CdS(10-10) contacted by V4As3 | ML-r²SCAN with HSE06 band edges (remark: this method failed a lab check) | Schottky barrier to the conduction band: 0.21 eV
Ga2AsSb(001) contacted by VNi2 | ML-r²SCAN with HSE06 band edges (remark: this method failed a lab check) | Schottky barrier to the conduction band: 0.15 eV
Si(110) contacted by ZrCr2 | ML-r²SCAN with HSE06 band edges (remark: this method failed a lab check) | Schottky barrier to the conduction band: 0.37 eV
AlP(001) contacted by NbNi3 | ML-r²SCAN with HSE06 band edges (remark: this method failed a lab check) | Schottky barrier to the conduction band: 0.74 eV